# Neural-network predictions for real and hypothetical materials (not simulated directly)

With ML-r2SCAN, we obtain for the radium strontium fluoride RaSr$_3$F$_8$ (Pm$\bar{3}$m) a Fröhlich α (electrons) of 3.8.